Estimated by a model fitted to DFT

At the ML-r²SCAN+rVV10 level, the Ti₆Ge₅(010) (Ibam)/K₂MgH₄(001) (I4/mmm) interface (remark: this method failed a lab check: work of separation) shows a work of separation per unit area of 0.78 J/m². According to ML-r²SCAN+rVV10, the SrMg(111) (Pm3̄m)/Pd₃Sn(111) (Pm3̄m) interface has a work of separation per unit area of 2.5 J/m². According to ML-r²SCAN+rVV10, the Ru(101̄0) (P6₃/mmc)/PdTe₂(0001) (P3̄m1) interface has a work of separation per unit area of 2.62 J/m². At the ML-r²SCAN+rVV10 level, the Ti(101̄1) (P6₃/mmc)/Na(110) (Im3̄m) interface shows a work of separation per unit area of 1.23 J/m².